However they are worded, all statements below give machine-learned estimates of the named method's results, not calculations or measurements. Some random noise has been added.

Within the surrogate HSE06 approximation, the defect-defect binding energy for a substitutional Hf atom directly beside Ru on the Ge sublattice in Ge (Fd-3m) (remark: all defects neutral) takes the value 1.05 eV.
Method: surrogate r2SCAN+rVV10; property: relaxed work of separation (impurity left on the energetically preferred surface); structure: Fe(110)/rock salt-type NaCl(110) with 1.1e15 atoms/cm² of H between film and substrate (remark: this method failed a lab check: a work of adhesion's change between two substrates); value: about 0.62 J/m².
Note on the Na interstitial next to F at a site normally held by Si in silicon: pair dissociation energy (energy needed to split the neutral pair into isolated neutral defects) with surrogate HSE06 is about 2.1 eV.
Surrogate HSE06 | interstitial Cr added to a monovacancy with two Al substituted in its first shell in Si (remark: all defects neutral) | incremental interstitial binding energy | about 2.5 eV
Entry for the Sc_i defect paired with Fe substituting for Si at nearest-neighbour distance in SiGe, ordered as zinc blende (the real alloy is random): surrogate HSE06 pair binding strength (energy by which the neutral pair lies below its separate neutral constituents) = 2.0 eV.
For the binding energy (separated minus paired, all defects neutral) for a defect pair in CdTe (F-43m) with an extra N atom between lattice sites next to an extra Hf atom between lattice sites, the surrogate HSE06 value is 4.4 eV.
Question: For Ru occupying one Ga site as a nearest neighbour of Se at a site normally held by As in In0.5Ga0.5As, with In and Ga in alternate (001) planes (the real alloy is mostly random), what is the pair binding strength (energy by which the neutral pair lies below its separate neutral constituents) in surrogate HSE06? Answer: about 0.30 eV.
Q: What is the surrogate r2SCAN+rVV10 relaxed separation work (lower of the values for leaving the impurity on the film or on the substrate) for a film of AgMg(110) on bixbyite-type In2O3(110) with S at 3.4 atoms per nm² at the interface (remark: this method failed a lab check: a work of adhesion's change between two substrates)? A: 1.82 J/m2.
For As substituting for O as a nearest neighbour of Ti at an interstitial site in ZrSiO4 (I41/amd), surrogate HSE06 gives the neutral-pair binding energy (positive when the pair is more stable than its separate neutral parts) as about 4.88 eV.
Evaluating the work of adhesion (energy per area to part the interface into relaxed surfaces, leaving the impurity where the energy is lower) for Au(001) on B-ended NbB2(0001) (aluminium diboride structure) with B at 1/2 monolayer coverage between them (remark: not checked against measurements) with surrogate r2SCAN gives about 1.6 J/m2.
Turning to Cr(110) bonded to TaN-ended ε-TaN-type TaN(11-21) with F impurities at 7.1e14 cm⁻² in between (remark: this method has passed no lab check, and failed one on pairs that react), the surrogate r2SCAN+rVV10 relaxed adhesion energy (work per area to split the interface, minimized over which surface keeps the impurity) amounts to about 1.73 J/m2.
